Machine-learning estimates, not calculations

compound  space group  case  functional  remark  result
m-ZrO2  -  Si atom occupying an O site beside substitutional Nb on the Zr sublattice  ML-predicted HSE06  -  binding energy for Nb_Zr(+1) + Si_O(+6) → Nb_Zr–Si_O(+7) -0.59 eV
Ag  Fm-3m  He in interstitial configuration, fcc  ML-estimated r2SCAN  -  migration energy 0.12 eV
alpha-Al2O3  R-3c  nearest-neighbour pair of the Sn_Al substitutional defect and one C atom in place of a host Al atom  ML-HSE06  -  binding energy (positive if they attract) (C_Al(-3) + Sn_Al(-1) → C_Al–Sn_Al(-4)) 1.8 eV
4H-SiC  -  interstitial Fe next to interstitial Fe  ML-estimated HSE06  -  binding energy (positive if they attract) (between neutral defects) 0.56 eV
2H-AlN  -  substitutional Nb on the Al site and Se substituting for N on neighbouring sites  surrogate HSE06  -  binding energy with the Fermi level at mid-gap -0.46 eV
bixbyite In2O3  -  complex of Ag occupying one In site and substitutional Si on the In site at nearest-neighbour separation  ML-HSE06  shallow levels aren't counted  depth of the 0/-1 level below the CBM 1.3 eV
monoclinic Ga2O3  -  magnesium in place of one gallium atom paired with a Ni_i interstitial  surrogate HSE06  -  binding energy (positive if they attract) (Fermi level at the host's own trapped hole's level) 0.49 eV
zinc-blende BN  -  nearest-neighbor pair of interstitial lithium and silicon replacing a boron atom  ML-estimated HSE06  -  binding energy (positive if they attract) (between neutral defects) 2.78 eV